{"formula": "ScAgSn (110)", "sg": "F-43m", "case": "from the bulk band edges", "xc": "ML-HSE06", "ionisation energy [eV]": 4.24}
{"formula": "lithium oxide (30-31)", "sg": "P6_3/mmc", "case": "from the bulk band edges", "xc": "ML-r2SCAN", "ionisation energy [eV]": 3.94}
{"formula": "Dy2MgS4 (10-1)", "sg": "C2/c", "case": "from the bulk band edges", "xc": "ML-HSE06", "remark": "4f levels left out", "ionisation energy [eV]": 6.14}
{"formula": "K4UO5", "sg": "I4/m", "case": "(001) surface, from the bulk band edges", "xc": "ML-HSE06", "ionisation energy [eV]": 4.08}
{"formula": "strontium zinc oxide (001)", "sg": "Pnma", "case": "from the bulk band edges", "xc": "ML-HSE06", "ionisation energy [eV]": 6.52}
{"formula": "Ca5Ge2N6 (110)", "sg": "C2/c", "case": "from the bulk band edges", "xc": "ML-HSE06", "ionisation energy [eV]": 3.52}
{"formula": "LaScOS2 (11-20)", "sg": "P-3m1", "case": "from the bulk band edges", "xc": "ML-r2SCAN", "ionisation energy [eV]": 5.51}
{"formula": "Zr2(CN2)N2 (10-10)", "sg": "P-3m1", "case": "from the bulk band edges", "xc": "ML-r2SCAN", "ionisation energy [eV]": 5.14}
{"formula": "Pb2HgCrO6 (011)", "sg": "P-1", "case": "from the bulk band edges", "xc": "ML-HSE06", "ionisation energy [eV]": 6.09}
{"formula": "Zn16Al16O15N16Se (010)", "sg": "Cm", "case": "from the bulk band edges", "xc": "ML-r2SCAN", "ionisation energy [eV]": 5.82}
{"formula": "C6H6SrN10O2S (01-1)", "sg": "P-1", "case": "from the bulk band edges", "xc": "ML-r2SCAN+rVV10", "ionisation energy [eV]": 6.28}
{"formula": "C14H10CuO4 (100)", "sg": "P2_1/c", "case": "from the bulk band edges", "xc": "ML-r2SCAN", "ionisation energy [eV]": 5.23}